Approximate values from a learned model for possibly hypothetical materials.

At the ML-r2SCAN meta-GGA level, Ca2NbN3 (Cmce) shows a Young's modulus of 118 GPa.

At the ML-r2SCAN meta-GGA level, ScCrN2 (R-3m) shows a Young's modulus of 445 GPa.

According to ML-r²SCAN+rVV10, Ti3ZrO8 (P1) has a Young's modulus of 211 GPa.

At the ML-r2SCAN meta-GGA level, MoIr5 (Cm) shows a Young's modulus of 502 GPa.